Surrogate-model predictions

theta-Al2O3, Al vacancy beside substitutional As on the Al sublattice by ML-HSE06 (remark: shallow levels aren't counted) → 0/-1 level, VBM-referenced 1.48 eV
hexagonal GaN, nearest-neighbour configuration of Mg at a site normally held by Ga and substitutional Sr on the Ga site by ML-HSE06 (remark: shallow levels aren't counted) → 0/-1 ionization level above the VBM 0.68 eV
zinc-blende GaAs, extra, interstitial Cl atom beside S substituting for As by ML-HSE06 (remark: shallow levels aren't counted) → (+2/0) level measured from the valence band maximum 0.34 eV
monoclinic HfO2, Y_Hf substitution beside In replacing a Hf atom by estimated HSE06 (remark: shallow levels aren't counted) → 0/-2 level relative to the VBM 1.13 eV
diamond cubic Si (Fd-3m), vanadium (V, which isn't a vacancy) on Si's site next to interstitial C by estimated HSE06 (remark: shallow levels aren't counted) → (+/0) defect level above the top of the valence band 0.29 eV
α-quartz GeO2 (P3121), N substituting for O with the Na_i defect as its nearest neighbour by ML-HSE06 (remark: shallow levels aren't counted) → ε(+2/+1) above the valence band maximum 0.36 eV
rhombohedral LaAlO3, nearest-neighbour configuration of Ca substituting for Al and Nb at a site normally held by La by ML-estimated HSE06 (remark: shallow levels aren't counted) → (0/-1) level measured from the valence band maximum 4.17 eV
anatase TiO2, Cu_Ti-K_i pair by surrogate HSE06 (remark: shallow levels aren't counted) → ε(0/-1) − E_V 1.66 eV
rutile SnO2 (P42/mnm), F occupying one O site directly beside one Li atom in place of a host Sn atom by ML-HSE06 (remark: shallow levels aren't counted) → transition level above valence band (+1/0) 0.58 eV
beta-Ga2O3 (C2/m), Li_Ga-Sc_Ga complex by ML-estimated HSE06 (remark: shallow levels aren't counted) → energy of the -1/-2 transition above the valence band top 1.64 eV
α-quartz SiO2, nearest-neighbour pair of the Hf_Si substitutional defect and substitutional As on the Si site by surrogate HSE06 (remark: shallow levels aren't counted) → transition level above valence band (+1/-1) 4.12 eV
wurtzite ZnO, Br on O's site next to P on Zn's site by estimated HSE06 (remark: shallow levels aren't counted) → transition level above valence band (+4/+2) 1.15 eV